rhombohedral O2SnTl (R-3m), neutral missing oxygen atom, under oxygen-rich conditions by ML-r2SCAN -> formation energy E_f 3.1 eV